Calculated results with some random noise added

| formula | symmetry | system | method | remark | result |
|---|---|---|---|---|---|
| α-quartz SiO2 | - | Al on Si's site next to interstitial Li | approximate HSE06 | some electrons of Al_Si–Li_i(-2) may be the host's own | 0/-2 thermodynamic level below the CBM 0.36 eV |
| GaSb | F-43m | In_Ga with a neighbouring V_Ga carrying total charge -3, zinc-blende | approximate r2SCAN | - | migration barrier (in all three dimensions) 1.85 eV |
| 4H-SiC | - | Be on Si's site next to Ge on Si's site | approximate HSE06 | - | binding energy when E_F lies at mid-gap -0.2 eV |
| wurtzite aluminum nitride | - | vanadium diffusing interstitially, q = +2, unpaired electrons: 3 | approximate DFT-r2SCAN | r2SCAN's barrier changed by +0.47 eV from the smaller supercell to the larger, so it may not be converged in the cell's size | 2D migration barrier in the (0 0 1) plane 2.71 eV |
| wurtzite GaN | - | carbon substituting for nitrogen next to substitutional iron on the gallium sublattice | approximate HSE06 | C_N–Fe_Ga(+3) has rearranged away from the named sites; the host may rearrange around C_N(+3) | defect-pair binding energy for C_N(+3) + Fe_Ga(0) → C_N–Fe_Ga(+3) 1.8 eV |
| monoclinic HfO2 | P21/c | one H atom in an interstitial position and La on the Hf sublattice side by side | approximate HSE06 | - | +1/0 level, VBM-referenced 0.35 eV |
| zinc-blende GaAs | F-43m | Si_Ga substitutional defect adjacent to a vacancy left by a missing Ga atom | approximate HSE06 | v_Ga can rearrange into a lower defect | complex binding energy, Si_Ga(+1) + v_Ga(-2) → Si_Ga–v_Ga(-1) 0.49 eV |
| beta-Si3N4 | - | interstitial H with C occupying one Si site as its nearest neighbour | approximate HSE06 | - | binding energy (positive if they attract) (C_Si(-2) + H_i(-1) → C_Si–H_i(-3)) 0.99 eV |
| β-Ga2O3 | - | O_i-O_i pair | approximate HSE06 | - | ε(+2/0) measured down from the conduction band edge 2.58 eV |
| argutite (GeO2) | - | complex of F substituting for O and a Sb atom occupying a Ge site | approximate HSE06 | - | binding energy of the pair in charge state 0 0.45 eV |
| α-Al2O3 | - | nearest-neighbor pair of a N atom occupying an O site and a Ge_Al substitution | approximate HSE06 | Ge_Al–N_O(+4) may not be converged | complex binding energy for total charge +4 -1.62 eV |
| silicon | - | Ge on Si's site next to Pt on Si's site | approximate HSE06 | - | transition level for 0/-1 relative to the VBM 0.67 eV |
| orthorhombic Si2N2O | - | 1NN complex of an empty Si lattice site with a single O vacancy | approximate HSE06 | - | 0/-1 level relative to the VBM 2.23 eV |
| HfZrO4 | Pc | Al on Hf's site next to a vacancy of O, an ordered alloy | approximate HSE06 | - | binding energy (positive if they attract) (Al_Hf(-1) + v_O(+1) → Al_Hf–v_O(0)) 0.25 eV |
| ZnTe | F-43m | -2 state of the Ni_Zn-V_Zn pair, zinc-blende, unpaired electrons: 2 | approximate r2SCAN | - | long-range migration barrier (in all three dimensions) 1.53 eV |
| monoclinic ZrO2 | P21/c | Sr on the Zr site next to a missing O atom | approximate HSE06 | - | 0/-1 charge-state transition energy above the VBM 4.27 eV |
| germanium | - | complex of S at a site normally held by Ge and substitutional Al on the Ge site at nearest-neighbour separation | approximate HSE06 | - | transition level above valence band (0/-1) 0.71 eV |
| zinc-blende InP | - | complex of Mg substituting for In and a missing P atom | approximate HSE06 | - | binding energy of the complex formed via Mg_In(-1) + v_P(+1) → Mg_In–v_P(0) 0.55 eV |
| alpha-SnO | P4/nmm | nearest-neighbor pair of a missing Sn atom and F in place of one O atom | approximate HSE06 | - | binding energy (Fermi level at the valence band's top) 1.01 eV |
| diamond (C) | - | Mg replacing a C atom next to P substituting for C | approximate HSE06 | - | location of ε(+1/0) above the valence band edge 2.46 eV |
| bixbyite In2O3 | - | Mg on In's site next to Mo on In's site | approximate HSE06 | - | binding energy (attraction positive) for Mg_In(-1) + Mo_In(+3) → Mg_In–Mo_In(+2) 0.62 eV |
| rock-salt MgO | - | B occupying one Mg site adjacent to the H_i defect | approximate HSE06 | - | binding energy with the Fermi level at the valence band's top 1.57 eV |